Rough figures, taken from calculations and perturbed at random

We ran approximate hybrid DFT (HSE06) on a substitutional Li impurity at the Zn site complexed with a substitutional F impurity at the O site in InGaZnO<sub>4</sub> (space group P2/m, no. 10) (ordered alloy) and found that its binding energy (isolated defects minus complex) for F<sub>O</sub><sup>+</sup> + Li<sub>Zn</sub><sup>-</sup> → (F<sub>O</sub>–Li<sub>Zn</sub>)<sup>0</sup> is 0.88 eV.
We ran approximate hybrid DFT (HSE06) on a vacant O site complexed with a substitutional La impurity at the Sr site in tetragonal SrTiO<sub>3</sub> (space group I4/mcm, no. 140) (remark: sensitive to the host's soft mode; the perfect host can distort, which the reference lacks) and found that its binding energy (isolated defects minus complex) for E<sub>F</sub> at midgap is -0.24 eV.
When an O interstitial defect complexed with a substitutional Bi atom in alpha-Ge is calculated with approximate hybrid DFT (HSE06), the binding energy (isolated defects minus complex) for E<sub>F</sub> at the VBM is 0.04 eV.
We ran approximate hybrid DFT (HSE06) on C on Ga's site next to C on N's site in wurtzite GaN (space group P63mc) and found that its binding energy (isolated defects minus complex) for neutral pair from neutral constituents is 3.8 eV.
We ran approximate hybrid DFT (HSE06) on Mg on Al's site next to Si on Al's site in wurtzite AlN (space group P63mc) and found that its binding energy (isolated defects minus complex) for neutral pair from neutral constituents is 5.5 eV.
We ran approximate hybrid DFT (HSE06) on a substitutional P impurity at the C site complexed with a substitutional Al impurity at the Si site in 4H-SiC (space group P6<sub>3</sub>mc, no. 186) and found that its binding energy (isolated defects minus complex) for neutral pair from neutral constituents is 3.76 eV.
We ran approximate hybrid DFT (HSE06) on a substitutional Sn atom complexed with a substitutional Sn atom in c-Si and found that its binding energy (isolated defects minus complex) for E<sub>F</sub> at midgap is -0.41 eV.
We ran approximate hybrid DFT (HSE06) on As on Si's site next to N on O's site in α-quartz SiO2 (space group P3221) (remark: the host may rearrange around As_Si–N_O(-2)) and found that its binding energy (isolated defects minus complex) for As<sub>Si</sub><sup>-</sup> + N<sub>O</sub><sup>-</sup> → (As<sub>Si</sub>–N<sub>O</sub>)<sup>2-</sup> is -0.5 eV.
We ran approximate hybrid DFT (HSE06) on a substitutional S impurity at the O site complexed with a substitutional Nb impurity at the Hf site in monoclinic HfO<sub>2</sub> (remark: a level of Nb_Hf–S_O may be missing) and found that its binding energy (isolated defects minus complex) for E<sub>F</sub> at midgap is 0.12 eV.